To the reader: each result here is what a machine-learned model estimates the named functional would give, not a calculation or measurement. Some random noise has been added.

Entry for the Pd (001)/B-ended CuAl2-type Mo2B (001) interface after the addition of 0.67 ML of S (remark: not checked against measurements): ML-predicted DFT-r2SCAN impurity-modified work of separation = 1.0 J/m2.
ML-predicted r2SCAN+rVV10 predicts the impurity-modified work of separation for an overlayer of Tl (0001) on Zr-ended 211 MAX-type Zr2SnC (0001) with B at 0.43 monolayer coverage at the buried interface (remark: this method has passed no lab check, and failed one on pairs that react) to be 2.29 J/m2.
The ML-predicted DFT-r2SCAN result for the work of adhesion (energy per area to part the interface into relaxed surfaces, leaving the impurity where the energy is lower) of CuPd (110) on spinel-type ZnGa2O4 (001) with Al at an areal density of 5.8 nm^-2 where the two meet (remark: not checked against measurements) is 2.07 J/m2.
If you need the film-substrate work of separation (including relaxation, with the impurity remaining on the surface where it is more stable) for an interface holding H impurities at 6.6e14 cm⁻² between Co (0001) and TiO2-ended cubic perovskite-type SrTiO3 (001) (remark: not checked against measurements), ML-predicted DFT-r2SCAN gives 0.8 J/m2.
